Output of a DFT surrogate for known or invented materials

According to ML-r2SCAN, the Al impurity in Ir at T = 650 K has a free energy of solute segregation to grain boundaries of -0.24 eV.
At the ML-r2SCAN level, CsGe2SiP3 (C2/m) (at 300 K) shows a kL (no isotope scattering) of 2.19 W/m·K.
According to ML-r2SCAN+rVV10, Ba(OH)2·H2O (No. 26) has a formation energy per atom of -1.67 eV atom⁻¹.
At the ML-r2SCAN+rVV10 level, LaZn3Sb3 (No. 148) (temp. 300 K) shows a kL (no isotope scattering) of 2.11 W/m·K.
According to ML-r2SCAN+rVV10, a neutral Sb vacancy defect in BaAl4CuSbTe10 (No. 2) (μ_Sb at the Sb-rich limit) has a defect formation energy of 1.47 eV.
At the ML-r2SCAN+rVV10 level, melt-quenched amorphous Zr0.56Al0.29Hf0.15O1.86 (remark: a learned potential made the glass) shows a density of 5.64 g/cm^3.
At the ML-r2SCAN level, amorphous Co47Fe29Mo13B11 (remark: a learned potential made the glass) shows a formation energy of 0.12 eV atom⁻¹.
According to ML-r2SCAN, Zr2AgGa2 (No. 12) has a formation energy per atom of -0.48 eV atom⁻¹.